* interface of lead titanate with PbZrxSn1−xO3 (x = 0.5) on LaAlO3(001): an ML model of a dielectric-dependent hybrid with spin–orbit coupling (remark: this method failed a lab check) CBO (PbZr0.5Sn0.5O3 − PbTiO3) 0.42 eV
* Sr3P4(010) [Fdd2]/barium stannate (100) [Pm-3m] heterointerface: ML-r2SCAN+rVV10 with HSE06 band edges VBO (Sr3P4 − BaSnO3) 2.80 eV
* BaScGaGeO6 [No. 14]: ML-r²SCAN estimated energy band gap 4.17 eV
* Zr2WO4(AsO4)2 [No. 60], Hf-on-O substitution (Hf_O): ML-HSE (remark: further charges may be stable) (0/-) level relative to the valence band maximum 4.13 eV
* Ti3Si3Sn2O16 [No. 154], Si interstitial (Si_i): ML-DD-RSH-CAM (remark: further charges may be stable) (+/0) level relative to the valence band maximum 5.84 eV
* β-Al0.75In0.5Ga0.75O3/β-Ga2O3 on β-Al1.5In0.5O3(−201): an ML model of a dielectric-dependent hybrid with spin–orbit coupling (remark: this method failed a lab check) VBO (β-Al0.75In0.5Ga0.75O3 − β-Ga2O3) 0.29 eV
* β-Al0.75Ga1.25O3/β-Al1.25In0.25Ga0.5O3 on β-Al0.75Ga1.25O3(001): an ML model of a dielectric-dependent hybrid with spin–orbit coupling (remark: this method failed a lab check) CBO (β-Al1.25In0.25Ga0.5O3 − β-Al0.75Ga1.25O3) -0.02 eV
* interface of In0.0625Al0.9375As0.0625P0.9375 with In0.0625Al0.9375As0.5P0.5 on In0.0625Al0.9375P(001): ML-HSE06 with spin–orbit coupling (remark: this method failed a lab check) VBO (In0.0625Al0.9375As0.0625P0.9375 − In0.0625Al0.9375As0.5P0.5) -0.34 eV
* I41/amd MoB(001) on P63/mmc K3Sb(10-11): ML-r2SCAN+rVV10 with HSE06 band edges (remark: this method failed a lab check) Ec − EF at the interface -0.10 eV
* yttrium cadmium aluminum sulfide (Y3CdAlS7) [No. 173]: ML-r²SCAN mh 1.40 m_e
* amorphous Al85Ti9Si6 oxynitride with 50% N: ML-r2SCAN with HSE06's shift (remark: a learned potential made the glass; this method failed a lab check) estimated E_Tauc 3.59 eV
* gadolinium aluminum oxide (Gd3AlO6) [No. 36], (110) slab: ML-r2SCAN+rVV10 E_vac − E_VBM 5.22 eV
* amorphous Al2O3-SrO-SiO2 (30.9 mol% SrO and 6.5 mol% SiO2, balance Al2O3): ML-r²SCAN (remark: a learned potential made the glass) formation energy per atom -3.17 eV/atom
* bilayer TaPtSe5: ML-r2SCAN+rVV10 (remark: this method failed a lab check) work of adhesion 0.352 J/m2
* zirconium sulfide (Zr3S) [No. 82]: ML-r²SCAN plasma energy ħω_p 1.57 eV
* amorphous Te41Ga33Sb18Ge8: ML-r2SCAN+rVV10 (remark: a learned potential made the glass) mass density ρm 5.55 g/cm3
* amorphous Sb32Te54S14: ML-r2SCAN with HSE06's shift (remark: a learned potential made the glass; this method failed a lab check) estimated E_Tauc 0.70 eV
* zinc yttrium fluoride (ZnY2F8) [No. 12]: ML-r²SCAN conduction-band effective mass 0.66 m_e
* lead tin sulfide (PbSn3S8) [No. 10]: ML-r²SCAN bulk modulus B0 28.9 GPa
* CaNi3AgB [P6/mmm]: ML-r²SCAN plasma energy ħω_p 3.63 eV
* Zn3TeSe2 [No. 156], (21-30) slab: ML-r2SCAN+rVV10 surface formation energy 0.48 J/m2
* Co2Si3P [No. 129]: ML-r²SCAN bulk modulus B0 186 GPa
* PdBi2 on AlN(0001): ML-r²SCAN interface energy E_int 2.11 J/m2
* trimolybdenum phosphide in contact with diamond(100): ML-r²SCAN interface energy E_int 4.09 J/m2
* Mg13Ga16Bi3Rh5 intermetallic [No. 160]: ML-r²SCAN estimated energy band gap 0.00 eV
* cesium zinc iron sulfide (CsZn4Fe5S12) [No. 1]: ML-HSE estimated energy band gap 2.08 eV
* cesium cadmium sulfide (Cs2Cd3S4) [No. 132]: ML-HSEsol (remark: without LO-TO splitting) maximum zone-center phonon frequency (no LO-TO splitting) 324 cm⁻¹
* calcium palladium phosphide (Ca2Pd6P3) [No. 189]: ML-r²SCAN bulk modulus B0 122 GPa
* BaSi7P10 [No. 7]: ML-r2SCAN+rVV10 rigidity modulus 43.6 GPa
* Pc Ag2ZnSiS4(010) on Fm-3m AgCl(110): ML-r2SCAN+rVV10 with HSE06 band edges VBO (Ag2ZnSiS4 − AgCl) 0.18 eV
* NbMoBN [No. 63], Mo_B + B_Mo antisite pair, charge: 0: ML-r²SCAN formation energy of a close antisite pair 5.60 eV
* zirconium tin selenide (ZrSnSe4) [No. 12]: ML-r2SCAN+rVV10 (remark: without LO-TO splitting) maximum zone-center phonon frequency (no LO-TO splitting) 244 cm⁻¹